Throughout this document, values are a machine-learned model's estimates of what the named functional would produce, not calculations or measurements. Some random noise has been added.

For the defect-defect binding energy of the Ta-on-Hf substitution with the Au_i defect as its nearest neighbour in HfO2 (Pca21) (remark: all defects neutral), ML-estimated HSE06 yields about 2.97 eV.
If ML-estimated HSE06 is used for a single Nb interstitial with a single Ru interstitial as its nearest neighbour in hexagonal La2O3 (remark: all defects neutral), the resulting pairwise binding energy is 1.2 eV.
For a system consisting of the nearest-neighbour pair of a single Te vacancy and a vacant Te site in monolayer MoTe2, the ML-estimated HSE06 pair dissociation energy (energy needed to split the neutral pair into isolated neutral defects) is 1.2 eV.
What does ML-estimated HSE06 give for the binding energy (separated minus paired, all defects neutral) of a single Ta atom replacing Ti with interstitial Na as its nearest neighbour in anatase TiO2? 0.40 eV.
If you need the neutral-pair binding energy for Ge substituting for Si as a nearest neighbour of an extra Cr atom between lattice sites in β-Si3N4, ML-estimated HSE06 gives 0.5 eV.
The ML-estimated HSE06 data give the pair binding energy (energy of the isolated neutral defects minus that of the neutral pair) for interstitial Al adjacent to Sb substituting for N in wurtzite AlN as 0.5 eV.
Next is Mo at a site normally held by Ti next to one Na atom in an interstitial position in TiO2 (P42/mnm), where ML-estimated HSE06 puts the binding energy (neutral pair relative to its separate neutral parts, positive if bound) at 2.3 eV.
The ML-estimated HSE06 number for the binding energy (drop in energy from two distant neutral defects to one neutral pair) of Si at a site normally held by Te in the first coordination shell of interstitial Ta in zinc-blende CdTe is 3.13 eV.
The ML-estimated HSE06 data give the binding energy (neutral pair relative to its separate neutral parts, positive if bound) for a pair of adjacent defects in zinc-blende GaSb comprising the Li interstitial and a vacant Ga site as 1.4 eV.
Note on substitutional Nb on the Al site adjacent to an interstitial W atom in α-Al2O3: pair stabilization energy (energy saved by combining two neutral defects into a neutral complex) with ML-estimated HSE06 is about 3.0 eV.
